Rough figures, taken from calculations and perturbed at random.

The work of separation that approximate r²SCAN+rVV10 assigns to indium(101) on top of orthorhombic perovskite-type lanthanum scandate (100) (remark: this method failed a lab check: a work of adhesion's change between two substrates) is 1.06 J/m².
With exchange and correlation described by approximate DFT-r2SCAN, the binding energy for (Ge_C-Sn_C)^{0} formed from Ge_C^{0} + Sn_C^{0} (positive means attraction) for Ge on C's site next to Sn on C's site in C (Fd-3m) (remark: Ge_C–Sn_C(0) may not be converged) is -3.56 eV.
Method: approximate DFT-HSE06; property: binding energy for neutral pair from neutral constituents (positive means attraction); structure: the C_As-C_As associate in cubic BAs (F-43m); value: 0.38 eV.
Note that the approximate DFT-r2SCAN binding energy for (Al_Si-Cu_i)^{0} formed from Al_Si^{-1} + Cu_i^{+1} (positive means attraction) for the Al_Si-Cu_i associate in α-quartz SiO2 is 1.55 eV.
The formation energy of a vacancy for Ta-vacancy-assisted migration of Ta-site W in bcc Ta (Im-3m), according to approximate DFT-r2SCAN, is 3.55 eV.
